Surrogate-model predictions

ML-estimated r²SCAN run on garnet Y3Al5O12 in Ia-3d, #230, diffusion of interstitial Br, 1+ charge state finished: migration barrier = 1 eV
ML-estimated HSE run on InGaZnO4 in P2/m, #10, Mg–La complex (MgIn–LaIn), modeled as an ordered alloy (remark: shallow levels aren't counted) finished: E_c − ε(0/−) = 2.33 eV
ML-predicted HSE run on monoclinic ZrO2, S–Ge complex (SO–GeZr) (remark: shallow levels aren't counted) finished: E_c − ε(4+/2+) = 3.54 eV
ML-estimated HSE run on rutile GeO2, Mg–As complex (MgGe–AsGe) (remark: shallow levels aren't counted) finished: ε(0/−) − E_v = 0.85 eV
surrogate HSE run on zinc blende SiGe, vacancy–S complex (VSi–SGe), modeled as an ordered alloy (remark: shallow levels aren't counted) finished: ε(−/2−) − E_v = 0.92 eV
ML-HSE run on rhombohedral perovskite LaAlO3, Zn–Sr complex (ZnLa–SrAl) finished: complex binding energy (isolated defects minus complex) for neutral pair from neutral constituents = 1.66 eV
ML-HSE run on AlN, Ni–Fe complex (Ni_i–Fe_Al) finished: complex binding energy (isolated defects minus complex) for (Fe_Al–Ni_i)^- formed from Fe_Al^- + Ni_i^0 = 0.66 eV
ML-HSE run on α-Al2O3 in R-3c, #167, P–Mg complex (PAl–MgAl) finished: complex binding energy (isolated defects minus complex) for (Mg_Al–P_Al)^2+ formed from Mg_Al^0 + P_Al^2+ = 0.43 eV
estimated HSE run on β-Ga2O3, Ca–B complex (CaGa–BGa) (remark: shallow levels aren't counted) finished: ε(+/0) − E_v = 0.66 eV
estimated HSE run on 2H-MoS2 in P63/mmc, #194, Ti–Sc complex (TiMo–ScMo) finished: complex binding energy (isolated defects minus complex) for (Sc_Mo–Ti_Mo)^3- formed from Sc_Mo^2- + Ti_Mo^- = -0.63 eV
estimated HSE run on cubic diamond (C), Cr–Pd complex (Cr_i–Pd_C) finished: complex binding energy (isolated defects minus complex) for (Pd_C–Cr_i)^2+ formed from Pd_C^0 + Cr_i^2+ = 2.43 eV
ML-HSE run on cuprite (Cu2O), vacancy–As complex (VO–AsCu) (remark: shallow levels aren't counted) finished: ε(+/0) − E_v = 1.07 eV
ML-predicted HSE run on wurtzite ZnO in P63mc, Ag on Zn's site next to Ba on Zn's site (remark: shallow levels aren't counted) finished: ε(+/0) − E_v = 0.3 eV
ML-estimated HSE run on zinc-blende ZnSe in F-43m, La on Zn's site next to Sc on Zn's site finished: complex binding energy (isolated defects minus complex) for neutral pair from neutral constituents = -0.18 eV
estimated HSE run on GaAs, Na–Na complex (Na_i–Na_i) finished: complex binding energy (isolated defects minus complex) for neutral pair from neutral constituents = -0.11 eV
ML-HSE run on ceria (CeO2) in Fm-3m, #225, H–F complex (H_i–F_O) (remark: shallow levels aren't counted) finished: ε(+/0) − E_v = 3.51 eV
ML-HSE run on SnO in P4/nmm, N migration by the interstitial mechanism, tetragonal, charge +1 finished: migration barrier = 1.43 eV
ML-predicted HSE run on wurtzite BeO in P63mc, #186, Y–Li complex (YBe–LiBe) finished: complex binding energy (isolated defects minus complex) for neutral pair from neutral constituents = 8.36 eV
ML-HSE run on tetragonal SrTiO3 in I4/mcm, La on Sr's site next to Zn on Ti's site finished: complex binding energy (isolated defects minus complex) for (La_Sr–Zn_Ti)^+ formed from La_Sr^+ + Zn_Ti^0 = 0.02 eV
surrogate HSE run on SiC in F-43m, Co migration by the vacancy mechanism, 3C, on Si's site, paired with a vacancy of Si, charge -1 finished: migration barrier = 4.38 eV
ML-predicted HSE run on HfO2 in Pca21, #29, Sr–Se complex (SrHf–SeO) (remark: shallow levels aren't counted) finished: ε(4+/2+) − E_v = 1.22 eV
surrogate HSE run on HfZrO4 in Pc, #7, Na–Mg complex (NaHf–MgZr), modeled as an ordered alloy (remark: shallow levels aren't counted) finished: ε(+/0) − E_v = 0.71 eV
ML-estimated HSE run on quartz (SiO2) in P3221, #154, N–Ag complex (NO–AgSi) (remark: shallow levels aren't counted) finished: ε(0/−) − E_v = 2.48 eV
ML-estimated HSE run on Ge, diffusion of interstitial Cl, 1- charge state finished: migration barrier = 1.22 eV